To the reader: each result here is what a machine-learned model estimates the named functional would give, not a calculation or measurement. Some random noise has been added.

When a film of Ru(0001) on La2SiO5(-101) (X1 oxyorthosilicate structure) with a sheet density of 2.8e14 F atoms per cm² at the interface (remark: not checked against measurements) is treated with estimated r2SCAN, the relaxed separation work (lower of the values for leaving the impurity on the film or on the substrate) is 1.3 J/m².
Turning to a layer of Al(111) on a substrate of Zr-ended ZrB2(0001) (aluminium diboride structure) with 3.3e14 atoms/cm² of H sandwiched between them (remark: this method has passed no lab check, and failed one on pairs that react), the estimated r2SCAN+rVV10 work of adhesion (energy per area to part the interface into relaxed surfaces, leaving the impurity where the energy is lower) amounts to 3.0 J/m².
Our estimated r2SCAN estimate of the work of separation after relaxation for an overlayer of Cu(111) on B2O3(01-11) (trigonal boria structure) with O at a dose of 1.3e15 cm^-2 at the buried interface (remark: not checked against measurements) is 0.08 J/m2.
[estimated r2SCAN] The work of separation (relaxed, with the impurity staying on whichever surface gives the lower energy) for the Tl(0001)/SnO2-ended cubic perovskite-type BaSnO3(001) junction incorporating an amount of O equivalent to 2/3 ML (remark: not checked against measurements) is 0.49 J/m².
The estimated r2SCAN+rVV10 data give the relaxed interfacial work of separation for Sn(100) on fluorite-type CoSi2(111) with 9.8e14 atoms/cm² of N trapped beneath the film (remark: this method has passed no lab check, and failed one on pairs that react) as about 1.6 J/m².
The estimated r2SCAN+rVV10 number for the interfacial work of separation of Cu(111) on YB6(111) (calcium hexaboride structure) with N at an areal density of 6.9 nm^-2 between them (remark: this method has passed no lab check, and failed one on pairs that react) is 1.49 J/m2.
The estimated r2SCAN data give the work of separation for Sb(0001)/fluorite-type CaF2(111) with Mg at 2.29 monolayer coverage between film and substrate (remark: not checked against measurements) as about 0.57 J/m2.
For a system consisting of Pd(111) on ζ-Fe2N-type Mo2C(111) with 11.2 atoms of B per square nanometre between them (remark: this method has passed no lab check, and failed one on pairs that react), the estimated r2SCAN+rVV10 relaxed adhesion energy (work per area to split the interface, minimized over which surface keeps the impurity) is 4.1 J/m².
[estimated r2SCAN+rVV10] The interfacial work of separation for the W(110)/rock salt-type HfC(001) junction incorporating 8.2 Ti atoms per square nanometre (remark: this method has passed no lab check, and failed one on pairs that react) is 3.5 J/m2.
For YB6(111) (calcium hexaboride structure) coated with CuAu(101), with 11.2 atoms of O per square nanometre at the boundary (remark: this method has passed no lab check, and failed one on pairs that react), we find the estimated r2SCAN+rVV10 relaxed interfacial work of separation to be about 0.5 J/m2.
Here the relaxed work of separation for Ca(111) on Ti-ended Ti2AlC(0001) (211 MAX structure) with 1.2e15 atoms/cm² of O where the two meet (remark: not checked against measurements) is given by estimated r2SCAN as 2.9 J/m².
Estimated r2SCAN puts the work of separation (relaxed separated slabs minus the joined interface, per unit area, with the impurity on its preferred side) for an overlayer of NiAl(110) on HfSi2(101) (C49 structure) with Cl at an areal density of 4.7 nm^-2 at the buried interface (remark: not checked against measurements) at 0.5 J/m².
For Cr(110) deposited over O at 0.17 monolayer coverage on A-type sesquioxide-type La2O3(0001) (remark: this method failed a lab check: a work of adhesion's change between two substrates), estimated r2SCAN+rVV10 gives the relaxed film-substrate work of separation as 1.7 J/m2.
